Rough figures, taken from calculations and perturbed at random.

With approximate hybrid DFT (HSE06), the E_bind (isolated defects minus complex) for neutral pair from neutral constituents for Zn at the Ga position complexed with Si at the Ga position in CuAu-I ordered InGaAs2 (chemically ordered alloy) is 0.9 eV.
For a vertical In2Se3-oct/HfNI heterostructure of monolayers (remark: unreliable, as it has next to no gap), the approximate r²SCAN+rVV10 with HSE06 band edges CBM of In2Se3-oct relative to HfNI is about 0.1 eV.
In approximate hybrid DFT (HSE06), the E_bind (isolated defects minus complex) for neutral pair from neutral constituents associated with a Cu-site vacancy complexed with Mg at the Cu position in cuprite (Cu2O) (remark: the host may rearrange around v_Cu(0)) is about 3.89 eV.
The short answer is that the approximate hybrid DFT (HSE06) E_bind (isolated defects minus complex) for (Si_{Al}-Ti_{Al})[2+] from Si_{Al}[1+] + Ti_{Al}[1+] for Ti at the Al position complexed with Si at the Al position in sapphire (Al2O3) is about -0.3 eV.
Question: For the Ir(Ge) alloy at 600 K, what is the E_seg at the most stable site in approximate DFT (r2SCAN)? Answer: about -1.31 eV.
Evaluating the site energy when replacing gallium in the interior of In0.25Ga0.75As, with the main interface site taken as zero for Sc incorporated on Ga or In sites at the In0.25Ga0.75As/GaAs(001) heterojunction interface (impurity sheet density 1.56×10¹⁴ cm⁻²) with approximate hybrid DFT (HSE06) gives about -0.07 eV.
If approximate hybrid DFT (HSE06) is used for a Ga-site vacancy complexed with an As-site vacancy in ZB GaAs (remark: v_As can rearrange into a lower defect; v_Ga can rearrange into a lower defect), the resulting E_bind (isolated defects minus complex) for neutral pair from neutral constituents is about 3.15 eV.
Checked the approximate hybrid DFT (HSE06) (2−/3−) charge transition level above the VBM for a Hf-site vacancy complexed with W at the Hf position in HfZrO4 (Pc, chemically ordered alloy) (remark: W_Hf–v_Hf can rearrange into a lower defect; a level of W_Hf–v_Hf may be missing) and got about 3.41 eV.
